Machine-learning estimates, not calculations

According to ML-estimated r2SCAN+rVV10, ZrB2(0001) [P6/mmm] on top of WSe2(0001) [P6_3/mmc] (remark: this method failed a lab check: work of separation) has a work of separation W_sep of 2.06 J/m².
According to ML-estimated r2SCAN+rVV10, Cr(100) [Im-3m] on top of Ir4Si5(001) [P2_1/m] has a work of separation W_sep of 3.81 J/m².